Values estimated by a neural network for materials that may not exist (not first-principles results):

Task: estimate the ML-r2SCAN+rVV10 result for CN2Sn (Pnma, No. 62).
Answer: lattice vibrational free energy at 600 K -33 meV per atom

Q: What does ML-DFT (r2SCAN) give for Ba2CuGa2 (C2/m, No. 12)?
A: The total solar absorptance of an opaque surface is 47 %.

Q: What does ML-r2SCAN+rVV10 shifted to the HSE06 gap give for Fr2KAlCl6 (P-3m1)?
A: The direct absorption onset at α = 10 μm⁻¹ is 7.2 eV.

Task: estimate the ML-DFT (r2SCAN) result for Ag27Al6Mg3Mo (Pmmm, No. 47).
Answer: R(550 nm) 72 %